{"formula": "BeCuGeO4", "sg": "Pnma", "xc": "ML-r²SCANh", "static dielectric constant κ": 8.3}
{"formula": "ordered FeCu2Sn1.5Ge1.5S6", "sg": "R-3m, No. 166", "xc": "ML-r²SCANh", "static dielectric constant κ": 27.6}
{"formula": "Tl3BiRh4O12", "sg": "I-4m2", "xc": "ML-HSE", "static dielectric constant κ": 28.7}
{"formula": "Ca3Sn2O7", "sg": "Pbcn", "xc": "ML-r²SCAN", "static dielectric constant κ": 13.6}
{"formula": "CaAg2GeSe4", "sg": "I-42m, No. 121", "xc": "ML-r²SCAN and r²SCAN+rVV10", "static dielectric constant κ": 10.6}
{"formula": "Ag2CdGeSeS3", "sg": "Fmm2, No. 42", "xc": "ML-r²SCAN", "static dielectric constant κ": 10.3}
{"formula": "GdLuMoO5", "sg": "C2/m", "xc": "ML-r²SCAN+U and HSE06", "static dielectric constant κ": 22.2}
{"formula": "NaCu3Ge4IrAu3Se12", "sg": "P-1, No. 2", "xc": "ML-r²SCAN and r²SCAN+rVV10", "static dielectric constant κ": 13.8}
{"formula": "Gd2(CN2)3", "sg": "C2/m, No. 12", "xc": "ML-r²SCAN", "static dielectric constant κ": 11.2}
{"formula": "CsVF3", "sg": "R3m, No. 160", "xc": "ML-r²SCAN+U and HSE06", "static dielectric constant κ": 5.83}
{"formula": "ordered Cs0.5Rb1.5Al2As2O7", "sg": "P1, No. 1", "xc": "ML-r²SCAN", "static dielectric constant κ": 6.8}
{"formula": "NiPdO3", "sg": "R3c, No. 161", "xc": "ML-r²SCAN+U and HSE06", "static dielectric constant κ": 14.2}